Formula	Functional	Remark	Schottky barrier Φ$_n$ [eV]
HfCo2 on O-terminated diamond(110)	ML-r²SCAN with HSE06 band edges	this method failed a lab check	3.50
Zr5Ge3 on N-terminated diamond(111)	ML-r²SCAN with HSE06 band edges	this method failed a lab check	1.00
RhTe/Ge(001) contact	ML-r²SCAN with HSE06 band edges	this method failed a lab check	0.65
Ca2N on 4H-SiC(0001)	ML-r²SCAN with HSE06 band edges	this method failed a lab check	1.36
LaS/Si(110) contact	ML-r²SCAN with HSE06 band edges	this method failed a lab check	0.68
Au3In on diamond(111)	ML-r²SCAN with HSE06 band edges	this method failed a lab check	4.09
YGe/AlGaAs$_2$(001) contact	ML-r²SCAN with HSE06 band edges	this method failed a lab check	0.63
Ta$_2$B/AlGaSb$_2$(001) contact	ML-r²SCAN with HSE06 band edges	this method failed a lab check	0.51
Pt$_2$Te$_3$/O-terminated diamond(001) contact	ML-r²SCAN with HSE06 band edges	this method failed a lab check	2.45
Y$_3$Au$_2$/Ge(110) contact	ML-r²SCAN with HSE06 band edges	this method failed a lab check	0.54
TiH$_2$/6H-SiC(0001) contact	ML-r²SCAN with HSE06 band edges	this method failed a lab check	0.36
V$_5$Si$_3$/AlGaN$_2$(10$\bar{1}$0) contact	ML-r²SCAN with HSE06 band edges	this method failed a lab check	1.66
NiGa/AlGaSb$_2$(001) contact	ML-r²SCAN with HSE06 band edges	this method failed a lab check	0.50
ScPd2Ga on Si(001)	ML-r²SCAN with HSE06 band edges	this method failed a lab check	0.34
Pd/SiGe(001) contact	ML-r²SCAN with HSE06 band edges	this method failed a lab check	0.75
ZrZn/SiGe(110) contact	ML-r²SCAN with HSE06 band edges	this method failed a lab check	0.53